| compound | space group | method | C44 [GPa] |
|---|---|---|---|
| Rb2Au3Tl | Pmma | ML-r2SCAN | 15.7 |
| Fr$_2$AgF$_4$ | #139 | ML-r2SCAN | 10.0 |
| Co$_4$AgTa$_5$ | #123 | ML-r2SCAN | 87.9 |
| LaCrN$_3$ | #1 | ML-r2SCAN | 53.3 |
| NbRhAl | #74 | ML-r2SCAN | 111.6 |
| La3Cr5O12 | Ia-3d | ML-r2SCAN | 82.0 |
| Zr$_5$InFeNi$_9$ | #123 | ML-r2SCAN | 59.4 |
| Ru$_{12}$Ga$_6$O$_2$S$_2$ | #14 | ML-r2SCAN+rVV10 | 93.3 |
| ZrBe$_3$Cu$_5$Si$_2$ | #7 | ML-r2SCAN | 90.2 |
| ZnInCuPd$_9$ | #79 | ML-r2SCAN | 68.8 |
| Ba3(CN2)2 | Immm | ML-r2SCAN | 19.5 |
| BaY$_2$Se$_3$ | #164 | ML-r2SCAN | 54.1 |
| Yb$_2$Ni$_3$Bi$_6$ | #65 | ML-r2SCAN | 22.6 |
| Fe3RuSi4 | Pm | ML-r2SCAN | 137.7 |
| Cu$_7$AuGa$_8$O$_{16}$ | #12 | ML-r2SCAN | 36.9 |
| NbPdPt$_{10}$ | #65 | ML-r2SCAN | 93.2 |
| Hf$_3$Ge | #38 | ML-r2SCAN | 76.8 |
| GdCoAu$_5$ | #123 | ML-r2SCAN | 39.5 |
| Y12In15Si5Ir3Pt | P21/c | ML-r2SCAN | 51.5 |
| LaV$_2$O$_5$ | #55 | ML-r2SCAN+U | 81.0 |
| TaVIrPt | #12 | ML-r2SCAN | 169.6 |
| Rb2Hg7S8 | P-3m1 | ML-r2SCAN+rVV10 | 10.4 |
| NH$_4$V(NH$_3$)Te(PTe$_4$) | #4 | ML-r2SCAN+U+rVV10 and HSE06 | 10.9 |
| Y$_2$PdZn$_3$Ga$_4$ | #115 | ML-r2SCAN | 41.2 |
| RaYAgS$_3$ | #12 | ML-r2SCAN+rVV10 | 30.4 |
| V$_3$Se$_2$S$_2$ | #2 | ML-r2SCAN | 57.3 |
| NiPt$_2$Zn | #123 | ML-r2SCAN | 111.0 |
| Ba$_9$La$_2$Zn$_{13}$Ge$_2$ | #8 | ML-r2SCAN | 15.6 |
| La$_6$AlCo$_2$ReRh$_2$ | #11 | ML-r2SCAN | 19.3 |
| Sr6In5Ag4Rh10 | Cmcm | ML-r2SCAN | 31.4 |
| Rb2CaCdF6 | P-1 | ML-r2SCAN | 20.7 |
| RhBe$_4$ | #87 | ML-r2SCAN | 138.0 |